A fitted model's guesses for materials that may not exist (not calculations):

Antisite Ga on the Al sublattice in monoclinic SrGaAlSe4 (strontium gallium aluminum selenide) [Cc] (in the growth environment that most promotes this defect) was studied in ML-r2SCAN with HSE06 band edges (remark: further charges may be stable), where its energy of formation for net charge 0 with the electron chemical potential at the VBM equals 0.05 eV.
Si on Ga's site in Ga27As26N [P1] (in the growth that favours it most) was studied in ML-r2SCAN with HSE06 band edges (remark: further charges may be stable), where its energy of formation for net charge 0 with the electron chemical potential at the VBM equals 1.09 eV.
A S interstitial in tetragonal AgSSe2 [I-42d] (in the growth environment that most promotes this defect) was studied in ML-r2SCAN with HSE06 band edges (remark: further charges may be stable), where its energy of formation for net charge 0 with the electron chemical potential at the VBM equals 0.92 eV.
Within ML-r2SCAN with HSE06 band edges, an O vacancy defect in monoclinic BiSc7O12 (bismuth scandium oxide) [C2/c] (in the growth environment that most promotes this defect) (remark: further charges may be stable) is found to have an energy of formation for net charge 0 with the electron chemical potential at the VBM of 3.05 eV.
Tb at the Nd position in monoclinic Nd2Se3 (neodymium selenide) [C2/m] (in the growth environment that most promotes this defect) was studied in ML-r2SCAN with HSE06 band edges (remark: further charges may be stable), where its energy of formation for net charge 0 with the electron chemical potential at the VBM equals 0.00 eV.
Interstitial H in tetragonal MgGeN2 [I-42d] (in the growth environment that most promotes this defect) was studied in ML-r2SCAN with HSE06 band edges (remark: further charges may be stable), where its energy of formation for net charge 0 with the electron chemical potential at the VBM equals 3.01 eV.
Within ML-r2SCAN with HSE06 band edges, Tl at the O position in cubic La3YO6 (lanthanum yttrium oxide) [Ia-3] (in the growth environment that most promotes this defect) (remark: further charges may be stable) is found to have an energy of formation for net charge 0 with the electron chemical potential at the VBM of 3.11 eV.
Within ML-r2SCAN with HSE06 band edges, Mg at the H position in monoclinic C9H9NO3S [P2_1] (in the growth environment that most promotes this defect) (remark: further charges may be stable) is found to have an energy of formation for net charge 0 with the electron chemical potential at the VBM of 3.65 eV.
Within ML-r2SCAN+rVV10 with HSE06 band edges, Mg at the Ca position in tetragonal Ca4Sb2O [I4/mmm] (in the growth environment that most promotes this defect) (remark: further charges may be stable) is found to have an energy of formation for net charge 0 with the electron chemical potential at the VBM of 0.28 eV.
P on Si's site in Sr2Si [Pnma] (in the growth that favours it most) was studied in ML-r2SCAN with HSE06 band edges (remark: further charges may be stable), where its energy of formation for net charge 0 with the electron chemical potential at the VBM equals 0.32 eV.
Within ML-r2SCAN+rVV10 with HSE06 band edges, As at the Se position in trigonal AlSiSe3 [P-31m] (in the growth environment that most promotes this defect) (remark: further charges may be stable) is found to have an energy of formation for net charge 0 with the electron chemical potential at the VBM of 1.48 eV.
In at the Mg position in orthorhombic Ba2MgBi2 intermetallic [Cmc2_1] (in the growth environment that most promotes this defect) was studied in ML-r2SCAN+rVV10 with HSE06 band edges (remark: further charges may be stable), where its energy of formation for net charge 0 with the electron chemical potential at the VBM equals 0.74 eV.
Within ML-r2SCAN+rVV10 with HSE06 band edges, a Se interstitial in tetragonal RaCaSe2 (radium calcium selenide) [P4/nmm] (in the growth environment that most promotes this defect) (remark: further charges may be stable) is found to have an energy of formation for net charge 0 with the electron chemical potential at the VBM of 1.18 eV.
An Ag vacancy defect in monoclinic Ag2Al2Te3Se [C2] (in the growth environment that most promotes this defect) was studied in ML-r2SCAN+rVV10 with HSE06 band edges (remark: further charges may be stable), where its energy of formation for net charge 0 with the electron chemical potential at the VBM equals 0.86 eV.
Within ML-r2SCAN+rVV10 with HSE06 band edges, Cr on Sn's site in ZnSnAsP [I212121] (in the growth that favours it most) (remark: further charges may be stable) is found to have an energy of formation for net charge 0 with the electron chemical potential at the VBM of 1.52 eV.
Cl at the O position in monoclinic La4Zr3O12 (lanthanum zirconium oxide) [Pc] (in the growth environment that most promotes this defect) was studied in ML-r2SCAN with HSE06 band edges (remark: further charges may be stable), where its energy of formation for net charge 0 with the electron chemical potential at the VBM equals 2.16 eV.
N on Se's site in ZnSe [P63mc] (in the growth that favours it most) was studied in ML-r2SCAN with HSE06 band edges (remark: further charges may be stable), where its energy of formation for net charge 0 with the electron chemical potential at the VBM equals 2.78 eV.
Cd vacancy in GeTl2CdTe4 [I-42m] (in the growth that favours it most) was studied in ML-r2SCAN+rVV10 with HSE06 band edges (remark: further charges may be stable), where its energy of formation for net charge 0 with the electron chemical potential at the VBM equals 0.98 eV.
Sn at the Sb position in monoclinic RbSb2 (rubidium antimonide) [C2/m] (in the growth environment that most promotes this defect) was studied in ML-r2SCAN+rVV10 with HSE06 band edges (remark: further charges may be stable), where its energy of formation for net charge 0 with the electron chemical potential at the VBM equals 0.54 eV.
Within ML-r2SCAN with HSE06 band edges, a S vacancy defect in monoclinic Al4SnS7 (aluminum tin sulfide) [Pc] (in the growth environment that most promotes this defect) (remark: further charges may be stable) is found to have an energy of formation for net charge 0 with the electron chemical potential at the VBM of 1.78 eV.
Within ML-r2SCAN with HSE06 band edges, Fe on In's site in CuInS2 [P-4m2] (in the growth that favours it most) (remark: further charges may be stable) is found to have an energy of formation for net charge 0 with the electron chemical potential at the VBM of 0.28 eV.
Li on Mg's site in Ag2Mg29GeO32 [Cmmm] (in the growth that favours it most) was studied in ML-r2SCAN with HSE06 band edges (remark: further charges may be stable), where its energy of formation for net charge 0 with the electron chemical potential at the VBM equals 0.48 eV.
N at the Te position in monoclinic Cu2ZnSiTe3S [Cm] (in the growth environment that most promotes this defect) was studied in ML-r2SCAN with HSE06 band edges (remark: further charges may be stable), where its energy of formation for net charge 0 with the electron chemical potential at the VBM equals 3.23 eV.
An O interstitial in triclinic TbWO4Br [P-1] (in the growth environment that most promotes this defect) was studied in ML-r2SCAN with HSE06 band edges (remark: further charges may be stable), where its energy of formation for net charge 0 with the electron chemical potential at the VBM equals 2.77 eV.